ML-r2SCAN+rVV10 predicts that cubic C(110) on top of tetragonal ZnSiAs$_2$(100) (remark: this method failed a lab check) has a work of separation W$_{sep}$ of 2.46 J/m².